Learned estimates of DFT results for real and hypothetical materials.

When tetragonal Ti4AlV5 in No. 123 is calculated with ML-r²SCAN, the interband ε2 (1 eV) is 32.3.